Estimates, from a fitted model

# ML-estimated thermal conductivity [W/mK]; ML-estimated point of fusion [kelvin]; ML-estimated rigidity modulus [GPa]
SmV2: 7.6 1398 21.0
RbH2(ClO3)3 (P1): 1.13 372 7.9
Nb6O: 15.7 2021 62
Ba<sub>0.13</sub>Sr<sub>0.87</sub>SnO<sub>3</sub>: 3.40 2100 91
AsKS<sub>2</sub>: 1.51 690 8.0
NiN0.6As2.4: 12.2 1004 56
NdNaO<sub>2</sub> (I4<sub>1</sub>/amd, no. 141): 3.55 2135 49.4
K<sub>0.64</sub>Na<sub>0.36</sub>S: 0.98 800 11.0
Pd<sub>2</sub>Nb<sub>4</sub>MnSe<sub>2</sub>S<sub>12</sub>: 4.08 1245 25.0
Ni<sub>0.62</sub>Fe<sub>0.38</sub>As<sub>2</sub>: 4.44 1150 75
AlAs<sub>0.9</sub>P<sub>0.1</sub>: 27.5 1875 43.3
La3Tc2Br17: 0.59 734 8.1
Cs<sub>3</sub>Si<sub>2</sub>Te<sub>6</sub>: 0.64 838 6.0
Zn<sub>0.9</sub>Be<sub>0.1</sub>Te: 5.3 1405 24.8
Li4HfS4: 2.29 1406 21.5
CoLu<sub>3</sub>O<sub>6</sub>: 3.55 2298 77